Output of a DFT surrogate for materials that may not exist (not simulated directly):

| Compound | Space group | Functional | Remark | Volume magnetization μ_0M [T] |
|---|---|---|---|---|
| ScFe₂Al | I4/mmm | ML-DFT (r2SCAN) | - | 0.635 |
| Sc₂Zn₃GaFe₈Cu₅ | P4/m | ML-DFT (r2SCAN) | - | 0.871 |
| LaNi₄In₆ | P6₃cm | ML-DFT (r2SCAN) | - | 0.023 |
| YFe2H6 | P6/mmm | ML-DFT (r2SCAN) | - | 0.005 |
| Na4U2Ti3SiSe12 | C2/m | ML-DFT (r2SCAN) | - | 0.155 |
| ErMoO4Cl | I4mm | ML-r2SCANh | 4f moments left out | 0.006 |
| Pd₂IrO₆ | Pnnm | ML-DFT (r2SCAN) | - | 0.026 |
| KNiSe₂ | P1 | ML-r2SCAN+U | - | 0.004 |
| V₆MnTa | Pm3̄ | ML-DFT (r2SCAN) | - | 0.033 |
| CoAu₂Sb₅ | P2/m | ML-r2SCAN+rVV10 | - | 0.015 |
| Hf₅MoN₆ | C2/m | ML-DFT (r2SCAN) | - | 0.013 |
| Co₉Si | P4/mmm | ML-DFT (r2SCAN) | - | 1.687 |
| In₂PtNpO₆ | I4/mmm | ML-DFT (r2SCAN) | - | 0.029 |
| Li₄Mn₃O₈ | C2/m | ML-r2SCAN+U | - | 0.361 |
| SmRuP | P4/nmm | ML-r2SCAN+rVV10 | 4f moments left out | 0.040 |
| Li2Co3Al | P-3m1 | ML-DFT (r2SCAN) | - | 0.663 |
| MoPd2H2 | R-3m | ML-DFT (r2SCAN) | - | 0.018 |
| Ge3Ru6Sn2As | P-3m1 | ML-DFT (r2SCAN) | - | 0.022 |
| CoFe₆Sb₆ | Immm | ML-DFT (r2SCAN) | - | 0.198 |
| RbGaVS3 | P21/m | ML-DFT (r2SCAN) | - | 0.003 |
| MnHfS₃ | Pnma | ML-r2SCAN+rVV10 | - | 0.000 |
| Cs₂Li₃VN₄ | Ibam | ML-r2SCAN+U | - | 0.006 |
| VBO₄ | I4₁md | ML-r2SCANh | - | 0.007 |
| CuTe | Pnma | ML-DFT (r2SCAN) | - | 0.016 |